Surrogate-model predictions for materials that may not exist:

We ran ML-optB86b-vdW on Sc2CN (space group R-3m) and found that its formation energy from the elements is -1.24 eV per atom.

When the (001) surface of Ba7Na(Pd2)8 (space group I4mm) is calculated with ML-r²SCAN, the surface energy is 0.55 J/m^2.

When a-Ge0.45S0.43Si0.12 is calculated with an ML model of a learned potential, the dens. is 3.20 g/cc.

We ran an ML model of a dielectric-dependent hybrid + spin-orbit coupling on the Ba0.5Pb0.5Hf0.75Ti0.25O3/BaTiO3 heterojunction grown on LaGa0.25In0.75O3(001) (remark: this method failed a lab check) and found that its ΔEv (Ba0.5Pb0.5Hf0.75Ti0.25O3 relative to BaTiO3) is 0.19 eV.

We ran ML-r²SCAN on amorphous Al49Y25Ta14Si12 oxide (remark: a learned potential made the glass) and found that its formation energy is -3.26 eV per atom.

When Sr4GeSeBr2 (space group P2/m) is calculated with ML-r²SCAN+rVV10, the ħω_p is 0.67 eV.

We ran ML-r²SCAN on the (20-1) Ba4O22Si4Ti5 surface (space group C2/m, No. 12) and found that its surface energy is 1.01 J/m^2.

When the 4H-structured SiC(10−10)–Ag(001) interface is calculated with ML-r²SCAN+rVV10 with HSE06 band edges, the n-type barrier height is 1.75 eV.